Learned estimates of DFT results for materials that may not exist (not simulated directly).

With ML-HSE06 with spin-orbit coupling where it matters, averaged at 300 K, over all directions, we obtain for BAlP2 (P-4m2, no. 115) an average effective mass of holes with the HSE06 hybrid functional of 0.43 m_0.
Calculations on the (110) facet of TaVNiPt5 (P4/mmm, no. 123) with ML-RPBE yield an energy of carbon adsorption with the revised Perdew–Burke–Ernzerhof (RPBE) functional of 2.14 eV.
Calculations on the (010) facet of Sn5O (C2/m, no. 12) with ML-r²SCAN yield an electron work function of 4.26 eV.
With ML-r2SCAN+rVV10, we obtain for Fr2KScBr6 (Cmc21, no. 36) a formation energy per atom of -2.01 eV per atom.